Surrogate-model predictions

Calculations on the +1 state of I(Ge) diffusing via V(Ge) in germanium with ML-r2SCAN yield a migration barrier of 1.46 eV.

Calculations on the Hf_Zr-V_Zr pair in the -4 charge state in tetragonal ZrO2 with ML-r2SCAN yield a migration enthalpy of 3.36 eV.

With ML-r2SCAN, we obtain for the Zr interstitial carrying total charge 0 in β-Si3N4 an activation energy for migration of 0.53 eV.

Calculations on Si-vacancy-assisted migration of Si-site vanadium in 3C-SiC [F-43m] (2+ charge state) with ML-estimated DFT-HSE06 yield a migration barrier of 6.33 eV.

With ML-estimated r2SCAN, we obtain for Bi interstitial [+1] in GeO2 [P3121] (α-quartz) a migration barrier of 0.89 eV.

Calculations on mobile interstitial Cr [+1] in GaN (wurtzite) with estimated r2SCAN yield an energy barrier for diffusion (excluding formation) of 1.37 eV.

Calculations on the interstitial Ta atom carrying total charge +5 in Al2O3 (θ-phase) with surrogate r2SCAN yield a long-range migration barrier of 2.49 eV.

Calculations on migration of interstitial Pt in MgO [Fm-3m] (rock-salt, charge +2) with surrogate r2SCAN yield a migration barrier of 1.24 eV.

Calculations on interstitial Fe atoms with charge 0 in HfO2 [P21/c] (monoclinic) with estimated r2SCAN yield an activation energy for migration of 2.31 eV.

Calculations on mobile interstitial Cr [+2] in BeO [P63mc] (wurtzite) with estimated r2SCAN yield a migration barrier of 1.64 eV.

Calculations on P substituting O and migrating via a O vacancy with charge -1 in HfSiO4 [I41/amd] (zircon-type) with ML-estimated r2SCAN yield a migration barrier of 4.12 eV.